Estimated by a model fitted to DFT

| compound | method | remark | result |
|---|---|---|---|
| I4/mmm Rb2HgO2(001) on Fm-3m LiBr(100) | estimated r2SCAN+rVV10 | - | interface separation energy 0.23 J/m^2 |
| silica(101) (P4_12_12)/rhombohedral ferric oxide (0001) junction | estimated r2SCAN+rVV10 | - | interface separation energy 1.21 J/m^2 |
| cubic LiTl(110)/rhombohedral copper indium oxide (01-12) junction | estimated r2SCAN+rVV10 | this method failed a lab check: work of separation | interface separation energy 1.2 J/m^2 |
| Fm-3m Ir(110) on Pnma BiCuS2(001) | estimated r2SCAN+rVV10 | this method failed a lab check: work of separation | interface separation energy 2.47 J/m^2 |
| cubic rubidium oxide (111)/orthorhombic arsenic pentoxide (101) junction | estimated r2SCAN+rVV10 | - | interface separation energy 2.06 J/m^2 |
| Fd-3m YIr2(111) on Fd-3m HfMo2(111) | estimated r2SCAN+rVV10 | - | interface separation energy 6.2 J/m^2 |
| I4/mmm Dy2O2Te(101) on P63mc ZnS(10-10) [4H polytype] | estimated r2SCAN+rVV10 | - | interface separation energy 0.95 J/m^2 |
| niobium monoboride (111)–titanium nitride (001) interface | estimated r2SCAN+rVV10 | this method has passed no lab check, and failed one on pairs that react | work of interfacial separation per unit area 2.48 J/m^2 |
| cubic Pd3Sn(110)/orthorhombic antimony trisulfide (100) junction | estimated r2SCAN+rVV10 | this method failed a lab check: work of separation | interface separation energy 1.39 J/m^2 |
| cubic yttrium phosphide (100)/cubic HfIr3(110) junction | estimated r2SCAN+rVV10 | - | interface separation energy 3.39 J/m^2 |
| tetragonal zinc silicon arsenide (110)/tetragonal InGaP2(112) [zincblende (110)] junction | estimated r2SCAN+rVV10 | - | interface separation energy 1.8 J/m^2 |
| tetragonal copper dialuminide (110)/cubic uranium trioxide (100) junction | estimated r2SCAN+rVV10 | this method failed a lab check: work of separation | interface separation energy 1.95 J/m^2 |
| Fm-3m Ni(100) on P4/mmm BaNb4O6(001) | estimated r2SCAN+rVV10 | - | interface separation energy 1.87 J/m^2 |
| cubic LaZn(100)/orthorhombic Pd7Se4(010) junction | estimated r2SCAN+rVV10 | - | interface separation energy 3.39 J/m^2 |
| rutile-type germanium dioxide (100)–aluminum(001) interface | estimated r2SCAN+rVV10 | this method failed a lab check: a work of adhesion's change between two substrates | work of interfacial separation per unit area 1.86 J/m^2 |
| orthorhombic potassium peroxide (010)/cubic boron phosphide (100) junction | estimated r2SCAN+rVV10 | - | interface separation energy 3.31 J/m^2 |